Machine-learning estimates, not calculations

Task: estimate the surrogate r2SCAN result for Te on the O site paired with a O vacancy [+2] in wurtzite BeO.
Answer: migration barrier 4.12 eV

Task: estimate the ML-predicted HSE06 result for the Fe_La-Sb_La pair in hexagonal La2O3 (remark: shallow levels aren't counted).
Answer: energy of the -1/-3 transition above the valence band top 4.23 eV